amorphous Ta62Hf23Y15 oxide | ML-r2SCAN+rVV10 (remark: a learned potential made the glass) | dens.: 7.84 g/cm^3
amorphous La34Hf29Nb29Y8 oxide | ML-r2SCAN+rVV10 (remark: a learned potential made the glass) | dens.: 6.56 g/cm^3
amorphous Zn53Ga24S23 oxide | ML-r2SCAN+rVV10 (remark: a learned potential made the glass) | dens.: 4.58 g/cm^3
amorphous Ta37In32Al24Ni7 oxide | ML-r2SCAN+rVV10 (remark: a learned potential made the glass) | dens.: 6.70 g/cm^3
amorphous Co₀.₈₆Fe₀.₀₇B₀.₀₇ | ML-r2SCAN (remark: a learned potential made the glass) | dens.: 8.62 g/cm^3
amorphous Zr₀.₇₉Ge₀.₁₁Lu₀.₀₅Ti₀.₀₅O₁.₉₇ | ML-r2SCAN+rVV10 (remark: a learned potential made the glass) | dens.: 5.52 g/cm^3
amorphous Hf₀.₅₆La₀.₂₅Zr₀.₁₉O₁.₈₈ | ML-r2SCAN+rVV10 (remark: a learned potential made the glass) | dens.: 7.83 g/cm^3
amorphous Zr₀.₄₈Ti₀.₂₇Al₀.₂₅O₁.₈₈ | ML-r2SCAN+rVV10 (remark: a learned potential made the glass) | dens.: 4.60 g/cm^3
amorphous Zr₀.₅₂W₀.₂₆Te₀.₁₄Hf₀.₀₈O₂.₂₆ | ML-r2SCAN+rVV10 (remark: a learned potential made the glass) | dens.: 5.89 g/cm^3
amorphous S₀.₆₂Sb₀.₂₁Se₀.₁₇ | ML-r2SCAN+rVV10 (remark: a learned potential made the glass) | dens.: 3.52 g/cm^3
amorphous silicon zirconium oxynitride (Zr/(Si+Zr) = 0.24, N/(N+O) = 0.26) | ML-r2SCAN+rVV10 (remark: a learned potential made the glass) | dens.: 3.21 g/cm^3
amorphous Ge64Hf30B6 oxide | ML-r2SCAN+rVV10 (remark: a learned potential made the glass) | dens.: 5.32 g/cm^3
amorphous Ti₀.₇₂Sr₀.₁₉La₀.₀₉O₁.₇₇ | ML-r2SCAN+rVV10 (remark: a learned potential made the glass) | dens.: 4.30 g/cm^3
amorphous Si56Ca26Y18 oxynitride with 47% N | ML-r2SCAN+rVV10 (remark: a learned potential made the glass) | dens.: 3.36 g/cm^3
amorphous Fe₀.₄P₀.₃₁Nb₀.₂₉ | ML-r2SCAN (remark: a learned potential made the glass) | dens.: 7.11 g/cm^3
amorphous Ni₀.₈₇B₀.₀₅P₀.₀₄Si₀.₀₄ | ML-r2SCAN (remark: a learned potential made the glass) | dens.: 8.53 g/cm^3
amorphous Ti₀.₉₁Pb₀.₀₉O₁.₉₁ | ML-r2SCAN+rVV10 (remark: a learned potential made the glass) | dens.: 4.49 g/cm^3
amorphous La53Hf27Sr20 oxide | ML-r2SCAN+rVV10 (remark: a learned potential made the glass) | dens.: 6.64 g/cm^3
amorphous Co52Al28Y20 oxynitride with 9% N | ML-r2SCAN+rVV10 (remark: a learned potential made the glass) | dens.: 4.77 g/cm^3
amorphous Si8P9Se83 | ML-r2SCAN+rVV10 (remark: a learned potential made the glass) | dens.: 3.87 g/cm^3
amorphous Hf₀.₆₄Sb₀.₂₂Si₀.₀₇Ge₀.₀₇ | ML-r2SCAN+rVV10 (remark: a learned potential made the glass) | dens.: 11.73 g/cm^3
amorphous Sc31La29Nb24Ta16 oxide | ML-r2SCAN+rVV10 (remark: a learned potential made the glass) | dens.: 5.69 g/cm^3
amorphous Si₀.₈₃Zr₀.₀₉Ti₀.₀₈Ox | ML-r2SCAN+rVV10 (remark: a learned potential made the glass) | dens.: 2.50 g/cm^3
amorphous Si31Ag29S33Ga7 | ML-r2SCAN+rVV10 (remark: a learned potential made the glass) | dens.: 4.71 g/cm^3